{"formula": "NaCrBr4 (sodium chromium bromide)", "sg": "Cc", "xc": "ML-DFT-HSE06", "predicted VBM–CBM gap [eV]": 2.72}
{"formula": "FrCeS2 (francium cerium sulfide)", "sg": "P6_3/mmc", "xc": "ML-DFT-HSE06", "predicted VBM–CBM gap [eV]": 2.81}
{"formula": "CdNb4O11 (cadmium niobium oxide)", "sg": "C2/m", "xc": "ML-DFT-HSE06", "predicted VBM–CBM gap [eV]": 3.88}
{"formula": "CaSnN2 (calcium tin nitride)", "sg": "Pca2_1", "xc": "ML-DFT-HSE06", "predicted VBM–CBM gap [eV]": 2.29}
{"formula": "AlBaSiH", "sg": "P3m1", "xc": "an ML model of an optimally tuned hybrid with spin-orbit coupling", "predicted VBM–CBM gap [eV]": 1.12}
{"formula": "Ta16Al15SbO64", "sg": "C2", "xc": "ML-DFT-HSE06", "predicted VBM–CBM gap [eV]": 3.57}
{"formula": "Ge2NpO5N", "sg": "Pca21", "xc": "ML-DFT-HSE06", "predicted VBM–CBM gap [eV]": 3.10}
{"formula": "NaBi2VO6", "sg": "R3", "xc": "ML-DD-r2SCANH with spin-orbit coupling", "predicted VBM–CBM gap [eV]": 3.25}
{"formula": "Hg2Pu3K6CsCl18", "sg": "R3", "xc": "ML-DFT-HSE06", "predicted VBM–CBM gap [eV]": 2.39}
{"formula": "C13H14N2O2S", "sg": "P2_1", "xc": "ML-GW (G0W0@r2SCAN)", "predicted VBM–CBM gap [eV]": 5.78}
{"formula": "Zn30OSe23S6", "sg": "P1", "xc": "ML-HSEsol", "predicted VBM–CBM gap [eV]": 2.18}
{"formula": "K3Al2As3", "sg": "Cmcm", "xc": "ML-DFT-HSE06", "predicted VBM–CBM gap [eV]": 1.87}
{"formula": "Ba(SH)I", "sg": "P63mc", "xc": "an ML model of an optimally tuned hybrid with spin-orbit coupling", "predicted VBM–CBM gap [eV]": 5.97}
{"formula": "AgLi3S2O8", "sg": "Fd-3m", "xc": "ML-DFT-HSE06", "predicted VBM–CBM gap [eV]": 5.37}
{"formula": "Cr8HSe8I3Br4", "sg": "Pmm2", "xc": "ML-DFT-HSE06", "predicted VBM–CBM gap [eV]": 0.82}
{"formula": "C12H10BiBr3N2", "sg": "P-1", "xc": "ML-DFT-HSE06", "predicted VBM–CBM gap [eV]": 3.14}
{"formula": "RbInW2O8 (rubidium indium tungsten oxide)", "sg": "Cc", "xc": "ML-DFT-HSE06", "predicted VBM–CBM gap [eV]": 5.01}
{"formula": "Pr2Ge2Au4O11", "sg": "Fd-3m", "xc": "ML-HSEsol", "remark": "4f levels left out", "predicted VBM–CBM gap [eV]": 0.93}
{"formula": "Mo5Se8 (molybdenum selenide)", "sg": "P4/nmm", "xc": "ML-DFT-HSE06", "predicted VBM–CBM gap [eV]": 0.00}
{"formula": "CaCrN2 (calcium chromium nitride)", "sg": "Fdd2", "xc": "ML-DFT-HSE06", "predicted VBM–CBM gap [eV]": 0.97}
{"formula": "Ba4CaK3O12 (barium calcium potassium oxide)", "sg": "Im-3m", "xc": "ML-DFT-HSE06", "predicted VBM–CBM gap [eV]": 0.00}
{"formula": "LaSb3O9", "sg": "P-3m1", "xc": "ML-DFT-HSE06", "predicted VBM–CBM gap [eV]": 4.08}
{"formula": "Bi3GeSe3S3", "sg": "R3m", "xc": "ML-DFT-HSE06", "predicted VBM–CBM gap [eV]": 0.00}
{"formula": "MoBa31Te16Se32", "sg": "Cm", "xc": "ML-DFT-HSE06", "predicted VBM–CBM gap [eV]": 1.29}
{"formula": "In8Mg2P8SeO", "sg": "P2_1/c", "xc": "ML-DFT-HSE06", "predicted VBM–CBM gap [eV]": 1.33}
{"formula": "zircon-type VEuO4", "xc": "ML-DFT-HSE06", "predicted VBM–CBM gap [eV]": 3.40}
{"formula": "double perovskite Ca3TeO6", "xc": "ML-DFT-HSE06", "predicted VBM–CBM gap [eV]": 5.59}
{"formula": "PCrSe", "sg": "Pbca", "xc": "ML-DD-RSH-CAM with spin-orbit coupling", "predicted VBM–CBM gap [eV]": 1.18}
{"formula": "AuBaO4", "sg": "C2/c", "xc": "ML-DFT-HSE06", "predicted VBM–CBM gap [eV]": 1.64}
{"formula": "SrBa2TeO6", "sg": "R-3", "xc": "ML-DFT-HSE06", "predicted VBM–CBM gap [eV]": 5.40}
{"formula": "Sn9La4Te7As4", "sg": "F222", "xc": "ML-DFT-HSE06", "predicted VBM–CBM gap [eV]": 0.31}
{"formula": "BaPbTc2O8 (barium lead technetium oxide)", "sg": "P-3m1", "xc": "ML-DFT-HSE06", "predicted VBM–CBM gap [eV]": 1.52}